Surrogate-model predictions

Within surrogate r²SCAN, Cr migration by the interstitial mechanism in BN (space group F-43m) (zinc-blende, charge +3) is found to have a migration barrier of 2.48 eV.
Within ML-predicted HSE, the niobium–vacancy pair moving on the silicon sublattice in 4H-SiC (q=+1) is found to have a migration barrier of 6.12 eV.
The lithium–vacancy pair moving on the aluminum sublattice in corundum Al2O3 (q=-5) was studied in ML-r²SCAN, where its migration barrier equals 2.2 eV.
Within ML-HSE, Si(i) diffusion in rutile TiO2 (q=0) is found to have a migration barrier of 1.11 eV.
Within ML-r²SCAN, the niobium–vacancy pair moving on the tantalum sublattice in rock-salt TaC is found to have a migration barrier of 4.94 eV.
Within estimated r²SCAN, Hf(i) diffusion in diamond-cubic Ge (q=+4) is found to have a migration barrier of 1.29 eV.
N(i) diffusion in α-quartz SiO2 (q=+1) was studied in surrogate r²SCAN, where its migration barrier equals 1.48 eV.
Pd(i) diffusion in wurtzite GaN (q=+1) was studied in surrogate r²SCAN, where its migration barrier equals 0.66 eV.
Mn(i) diffusion in wurtzite ZnO (q=+3) was studied in surrogate r²SCAN, where its migration barrier equals 0.89 eV.
The cadmium–vacancy pair moving on the gallium sublattice in zinc-blende GaSb (q=0) was studied in ML-predicted r²SCAN, where its migration barrier equals 1.64 eV.
Zr migration by the interstitial mechanism in GaP (space group F-43m) (zinc-blende, charge 0) was studied in ML-predicted HSE, where its migration barrier equals 1.63 eV.
B migration by the interstitial mechanism in Sc2O3 (space group Ia-3) (bixbyite, charge +1) was studied in ML-r²SCAN, where its migration barrier equals 1.76 eV.
Sb(i) diffusion in orthorhombic YF3 (q=+1) was studied in estimated r²SCAN, where its migration barrier equals 0.91 eV.
Within ML-predicted HSE, Co(i) diffusion in monoclinic HfO2 (q=+3) is found to have a migration barrier of 3.74 eV.
Within ML-HSE, the tin–vacancy pair moving on the zinc sublattice in zinc-blende ZnTe (q=-2) is found to have a migration barrier of 1.51 eV.
B(i) diffusion in ordered ferroelectric Hf0.5Zr0.5O2 (q=+1) was studied in estimated r²SCAN, where its migration barrier equals 1.31 eV.
Within ML-predicted r²SCAN, Mn migration by the interstitial mechanism in LaAlO3 (space group R-3c) (rhombohedral, charge 0) is found to have a migration barrier of 1.36 eV.
Within ML-predicted r²SCAN, the phosphorus–vacancy pair moving on the arsenic sublattice in zinc-blende GaAs (q=-3) is found to have a migration barrier of 2.76 eV.
P(i) diffusion in zinc-blende CdTe (q=+3) was studied in ML-predicted r²SCAN, where its migration barrier equals 1.02 eV.
Pd(i) diffusion in orthorhombic Si2N2O (q=+2) was studied in ML-r²SCAN, where its migration barrier equals 0.76 eV.
Within estimated r²SCAN, the tantalum–vacancy pair moving on the lanthanum sublattice in hexagonal La2O3 (q=-1) is found to have a migration barrier of 2.12 eV.
Within surrogate r²SCAN, C migration by the interstitial mechanism in MgO (space group Fm-3m) (rock-salt, charge -2) is found to have a migration barrier of 2.09 eV.
Hf migration by the interstitial mechanism in WS2 (space group P63/mmc) (bulk 2H, charge +1) was studied in ML-predicted HSE, where its migration barrier equals 1.56 eV.
Within surrogate r²SCAN, the beryllium–vacancy pair moving on the silicon sublattice in orthorhombic NiSi is found to have a migration barrier of 1.18 eV.